Calculated results with some random noise added

c-Si, substitutional Ga on the Si sublattice paired with N on the Si site
functional: approximate HSE06
E_B (neutral): 1.88 eV

hexagonal La2O3, vacancy left by a missing O atom and the V_La defect on neighbouring sites
functional: approximate HSE06
remark: v_La–v_O(-5) may not be converged
binding energy (attraction positive) for v_La(-3) + v_O(-2) → v_La–v_O(-5): -0.36 eV

rhombohedral LaAlO3 in R-3c, complex of Mg at an Al site and Mg at an Al site
functional: approximate HSE06
remark: the host may rearrange around Mg_Al–Mg_Al(+1)
complex binding energy, Mg_Al(0) + Mg_Al(+1) → Mg_Al–Mg_Al(+1): 0.66 eV

α-quartz SiO2, complex of germanium substituting for silicon and a Hf_Si substitution
functional: approximate HSE06
neutral-state association energy: -0.53 eV

θ-Al2O3, N_O-Si_Al pair
functional: approximate HSE06
binding energy (attraction positive) for N_O(-1) + Si_Al(+1) → N_O–Si_Al(0): 1.38 eV

4H-SiC in P63mc, one O atom in an interstitial position adjacent to substitutional Si on the C site
functional: approximate HSE06
binding energy, neutral complex from neutral partners: 0.49 eV

β-Si3N4 in P63/m, nearest-neighbour configuration of the V_N defect and a single Al atom replacing Si
functional: approximate HSE06
binding energy (attraction positive) for Al_Si(-1) + v_N(+1) → Al_Si–v_N(0): 1.35 eV

HfSiO4 in I41/amd, P_Si-Ti_Hf pair
functional: approximate HSE06
defect-pair binding energy for P_Si(+1) + Ti_Hf(0) → P_Si–Ti_Hf(+1): 0.47 eV

crystalline InGaZnO4, with Ga and Zn ordered in rows, Mg on Zn's site next to Sn on Ga's site
functional: approximate HSE06
neutral complex dissociation energy: -0.62 eV

alpha-SnO, 1NN complex of the F-on-O substitution with the K_Sn substitutional defect
functional: approximate HSE06
binding energy (positive if they attract) (between neutral defects): 0.92 eV

monoclinic HfO2, In on Hf's site next to Si on Hf's site
functional: approximate HSE06
remark: some electrons of In_Hf–Si_Hf(-3) may be the host's own; some electrons of Si_Hf(-2) may be the host's own
binding energy associated with In_Hf(-1) + Si_Hf(-2) → In_Hf–Si_Hf(-3): -0.02 eV

zinc-blende AlAs in F-43m, single Be atom replacing Al directly beside Be occupying one Al site
functional: approximate HSE06
binding energy (positive if they attract) (between neutral defects): 0.74 eV

2H-MoS2 in P63/mmc, F atom occupying a S site next to O on the S site
functional: approximate HSE06
association energy for F_S(0) + O_S(0) → F_S–O_S(0): 0.31 eV

rutile GeO2, single As atom replacing Ge next to the H_i defect
functional: approximate HSE06
binding energy (positive if they attract) (Fermi level at the conduction band's bottom): 0.87 eV

wurtzite AlN, Si occupying one Al site with Zn substituting for Al as its nearest neighbour
functional: approximate HSE06
binding energy, neutral complex from neutral partners: 6 eV

zinc-blende SiGe, Sb on Si's site next to a vacancy of Si, an ordered alloy
functional: approximate HSE06
remark: Sb_Si–v_Si(0) can rearrange into a lower defect; Sb_Si–v_Si can rearrange into a lower defect
binding energy in the neutral charge state: 1.82 eV